Compound  Symmetry  Functional  Estimated band gap [eV]
Te4TiTl4  C2  ML-r²SCAN+rVV10  1.21